Cs2Cu2ThS4 [C2/m], (11-2) surface, from the bulk band edges by ML-DFT-HSE06 -> ionization potential 4.34 eV
TiCaSrGeO6 [R3, #146], (10-14)-oriented surface, from the bulk band edges by ML-DFT-HSE06 -> ionization potential 7.66 eV